# Surrogate-model predictions for real and hypothetical materials

Calculations on TiSrN2 [R3, rhombohedral] with ML-DFT (r2SCAN) yield a bulk elastic modulus of 100 GPa. Calculations on AlBe4Mg [P-6m2] with ML-DFT (r2SCAN) yield a bulk elastic modulus of 93 GPa. With ML-r2SCAN+rVV10, we obtain for single-layer MoSSe (Se side down)/Ca2N an unrelaxed separation energy per unit area of 1.24 J/m2. With ML-RPBE, we obtain for the (1 1 2) surface plane of BiPd2Ba [Pnma, orthorhombic] an adsorption energy of OH calculated with the RPBE functional of -0.46 eV. With ML-DFT (r2SCAN), we obtain for Ga12TaLi13N18 [P21/m, monoclinic] a valence-band hole effective mass of 1.74 m_e. Calculations on RhCoTi [I4/mmm, tetragonal] with ML-DFT (r2SCAN) yield a plasma energy ħω_p (r2SCAN) of 3.69 eV. Calculations on scandium aluminum oxide glass (Sc0.54Al0.46O1.5) with ML-r2SCAN+rVV10 (remark: a learned potential made the glass) yield a ΔE_form of -3.53 eV/atom. Calculations on the (0 0 1) surface plane of VNaP2S7 [C2, monoclinic] (from the bulk band edges) with ML-hybrid DFT (HSE06) yield a valence band maximum below the vacuum level of 6.52 eV. Calculations on the (1 0 0) surface plane of SnIr6U [P4/mmm, tetragonal] with an ML model of the study of adsorption in HSE06 (starting from r2SCAN's structures) yield a ΔE_H* (HSE06) of -0.87 eV. Calculations on the (0 1 0) surface plane of ZnHfAsSe [Cm, monoclinic] with ML-r2SCAN+rVV10 yield a surface energy per unit area of 0.85 J/m2. With ML-r2SCAN+rVV10, we obtain for Hf4U2NaP7 [C2/m, monoclinic] a bulk elastic modulus of 92 GPa. Calculations on VLi4Rb2SbS8 [P-42m, tetragonal] with ML-r2SCAN+rVV10 yield a valence-band hole effective mass of 2.23 m_e.